Estimated by a model fitted to DFT

estimated r²SCAN+rVV10 gives P-421c Pd4S(100) on Fd-3m Si(110) (remark: this method failed a lab check: work of separation) a work of separation of 3.92 J/m².
estimated r²SCAN+rVV10 predicts that fcc Cu(111) deposited on rock-salt InTe(110) has a work of separation of 1.58 J/m².
estimated r²SCAN+rVV10 gives GaSe(0001) (P6$_{3}$/mmc) deposited on hexagonal Na$_{3}$P(10$\bar{1}$0) a work of separation of 0.26 J/m².
estimated r²SCAN+rVV10 predicts that A15 Cr$_{3}$Si(100) deposited on CrB-type TaB(111) has a work of separation of 4.8 J/m².
estimated r²SCAN+rVV10 gives monoclinic ZrSe$_{3}$(101) deposited on cubic BaO(100) a work of separation of 0.5 J/m².
estimated r²SCAN+rVV10 gives rhombohedral NiTiO$_{3}$(0001) deposited on rhombohedral Sb$_{2}$Te$_{3}$(0001) a work of separation of 0.65 J/m².
estimated r²SCAN+rVV10 gives hexagonal Hf(10$\bar{1}$0) deposited on hexagonal CaAgP(10$\bar{1}$0) (remark: this method failed a lab check: work of separation) a work of separation of 2.83 J/m².
estimated r²SCAN+rVV10 predicts that hexagonal Re(0001) deposited on cubic Mg$_{2}$Sn(110) (remark: this method failed a lab check: work of separation) has a work of separation of 2.48 J/m².
estimated r²SCAN+rVV10 gives cubic ZrRu(111) deposited on hexagonal NbB$_{2}$(0001) a work of separation of 4.78 J/m².
estimated r²SCAN+rVV10 gives cubic Nb$_{3}$Sn(110) deposited on cubic TiIr$_{3}$(110) a work of separation of 6.12 J/m².
estimated r²SCAN+rVV10 predicts that a film of CuPd(110) on fluorite-structured ThO$_{2}$(110) (remark: this method failed a lab check: a work of adhesion's change between two substrates) has a work of separation of 1.41 J/m².
estimated r²SCAN+rVV10 gives P63/mmc NiSb(10-11) on Pnma NiSi(111) a work of separation of 2.98 J/m².